According to ML-r²SCAN, Zr29Sc2Co6Ge11Bi18C (P4/nmm, No. 129) has an estimated band gap of 0.00 eV.

At the ML-r²SCAN level, Y12Mn4Si3Sb7As3Se8 (P2/m, No. 10) shows an estimated band gap of 0.00 eV.

At the ML-r2SCAN+rVV10 level, Cs4Ni2Te5S (Pm, No. 6) shows an estimated band gap of 0.49 eV.

At the ML-r²SCAN level, Pt2MoGe (Cmcm, No. 63) shows an estimated band gap of 0.00 eV.